Surrogate-model predictions (not calculations).

PbHf0.5Zr0.5O3/SrGe0.5Hf0.5O3 heterostructure, coherently strained to (001)-oriented PrScO3 by an ML model of a dielectric-dependent hybrid + spin-orbit coupling (remark: this method failed a lab check) → conduction band step from PbZr0.5Hf0.5O3 to SrHf0.5Ge0.5O3 2.21 eV
β-In0.5Al0.5GaO3/β-Ga0.5Al1.5O3 heterostructure, coherently strained to (001)-oriented β-Ga2O3 by an ML model of a dielectric-dependent hybrid + spin-orbit coupling (remark: this method failed a lab check) → conduction band step from β-Al0.5In0.5GaO3 to β-Al1.5Ga0.5O3 1.28 eV
SrTi0.75Sn0.25O3/Ag0.5K0.5NbO3 heterostructure, coherently strained to (001)-oriented NaTa0.25Sb0.75O3 by an ML model of a dielectric-dependent hybrid + spin-orbit coupling (remark: this method failed a lab check) → conduction band step from SrSn0.25Ti0.75O3 to K0.5Ag0.5NbO3 -0.70 eV
Ca0.5Sr0.5TiO3/KNb0.5Ta0.5O3 heterostructure, coherently strained to (001)-oriented LSAT by an ML model of a dielectric-dependent hybrid + spin-orbit coupling (remark: this method failed a lab check) → conduction band step from Sr0.5Ca0.5TiO3 to KTa0.5Nb0.5O3 -0.58 eV
SrHf0.75Zr0.25O3/KTaO3 heterostructure, coherently strained to (001)-oriented K0.5Ag0.5Ta0.75Sb0.25O3 by an ML model of a dielectric-dependent hybrid + spin-orbit coupling (remark: this method failed a lab check) → conduction band step from SrZr0.25Hf0.75O3 to KTaO3 -2.22 eV
β-Al1.5In0.25Ga0.25O3/β-Al0.25In0.25Ga1.5O3 heterostructure, coherently strained to (010)-oriented β-AlIn0.5Ga0.5O3 by an ML model of a dielectric-dependent hybrid + spin-orbit coupling (remark: this method failed a lab check) → conduction band step from β-Al1.5In0.25Ga0.25O3 to β-Al0.25In0.25Ga1.5O3 -0.93 eV
La0.5Y0.5Al0.5Sc0.5O3/PbTiO3 heterostructure, coherently strained to (001)-oriented LaScO3 by an ML model of a dielectric-dependent hybrid + spin-orbit coupling (remark: this method failed a lab check) → conduction band step from La0.5Y0.5Al0.5Sc0.5O3 to PbTiO3 -2.83 eV
Sr0.5Ca0.5SnO3/SrSnO3 on SrTiO3(001) by an ML model of a dielectric-dependent hybrid + spin-orbit coupling (remark: this method failed a lab check) → conduction band step from Sr0.5Ca0.5SnO3 to SrSnO3 -0.27 eV